At the ML-r2SCAN level, Dy2SrSi2 (211) [P4/mbm] shows a workfunction of 3.03 eV.